Values estimated by a neural network

When a N-site vacancy in BaMg2N2 (P-3m1) (at the defect's most favorable μ limit) is calculated with ML-r2SCAN with HSE06 band edges (remark: further charges may be stable), the E_form at the VBM (q = +1) is -0.15 eV.
We ran ML-r2SCAN+rVV10 with HSE06 band edges on substitutional O on the As site in As2Se3 (C2/m) (at the defect's most favorable μ limit) (remark: further charges may be stable) and found that its E_form at the VBM (q = +1) is 1.10 eV.
We ran ML-r2SCAN with HSE06 band edges on substitutional La on the Zr site in ZrO2 (Pca21) (at the defect's most favorable μ limit) (remark: further charges may be stable) and found that its E_form at the VBM (q = +1) is 2.13 eV.
We ran ML-r2SCAN with HSE06 band edges on substitutional Sc on the Tb site in TbBi2O4Br (P4/mmm) (at the defect's most favorable μ limit) (remark: further charges may be stable) and found that its E_form at the VBM (q = +1) is 0.50 eV.
When substitutional H on the O site in CsZnAs3O9 (Pnma) (at the defect's most favorable μ limit) is calculated with ML-r2SCAN with HSE06 band edges (remark: further charges may be stable), the E_form at the VBM (q = +1) is -1.22 eV.
We ran ML-r2SCAN with HSE06 band edges on substitutional Se on the As site in GaAs (P63mc) (at the defect's most favorable μ limit) (remark: further charges may be stable) and found that its E_form at the VBM (q = +1) is -0.20 eV.
We ran ML-r2SCAN+rVV10 with HSE06 band edges on a Li interstitial in Ba5SnTe6 (C2/m) (at the defect's most favorable μ limit) (remark: further charges may be stable) and found that its E_form at the VBM (q = +1) is -0.89 eV.
We ran ML-r2SCAN+rVV10 with HSE06 band edges on F on Te's site in Ba2CaTe3 (P-3m1) (in the growth that favours it most) (remark: further charges may be stable) and found that its E_form at the VBM (q = +1) is -0.72 eV.
When substitutional Si on the Al site in YAl3Ag2Hg4Se11 (P2/c) (at the defect's most favorable μ limit) is calculated with ML-r2SCAN with HSE06 band edges (remark: further charges may be stable), the E_form at the VBM (q = +1) is -0.63 eV.
We ran ML-r2SCAN with HSE06 band edges on antisite Li on the Si sublattice in Li2SiO3 (Cmc21) (at the defect's most favorable μ limit) (remark: further charges may be stable) and found that its E_form at the VBM (q = +1) is 2.97 eV.
When substitutional Cl on the O site in ZnBe2O3 (I-4m2) (at the defect's most favorable μ limit) is calculated with ML-r2SCAN with HSE06 band edges (remark: further charges may be stable), the E_form at the VBM (q = +1) is -0.54 eV.
We ran ML-r2SCAN with HSE06 band edges on Al on Zn's site in SrZnS2 (P-4m2) (in the growth that favours it most) (remark: further charges may be stable) and found that its E_form at the VBM (q = +1) is -1.85 eV.
We ran ML-r2SCAN+rVV10 with HSE06 band edges on substitutional Mn on the Zn site in ZnCd3Te4 (P-43m) (at the defect's most favorable μ limit) (remark: further charges may be stable) and found that its E_form at the VBM (q = +1) is 0.23 eV.
We ran ML-r2SCAN+rVV10 with HSE06 band edges on substitutional H on the S site in Sn2SeS (Pmn21) (at the defect's most favorable μ limit) (remark: further charges may be stable) and found that its E_form at the VBM (q = +1) is 1.31 eV.
When substitutional Br on the S site in Ag2S3 (Fdd2) (at the defect's most favorable μ limit) is calculated with ML-r2SCAN with HSE06 band edges (remark: further charges may be stable), the E_form at the VBM (q = +1) is 0.96 eV.
We ran ML-r2SCAN+rVV10 with HSE06 band edges on substitutional Ba on the K site in cubic antiperovskite K3OI (at the defect's most favorable μ limit) (remark: further charges may be stable) and found that its E_form at the VBM (q = +1) is -0.51 eV.